Rough figures, taken from calculations and perturbed at random

[approximate HSE06] wurtzite GaN [P6₃mc], defect pair of a Ga vacancy defect and Sc on the Ga site (remark: Sc_Ga–v_Ga can rearrange into a lower defect): (2-/-) CTL above the VBM = 2.12 eV